According to ML-r2SCAN+rVV10, melt-quenched amorphous Nb24.3La4.5Ti1.2O70 (remark: a learned potential made the glass) has a density (d) of 4.6 g/cm^3.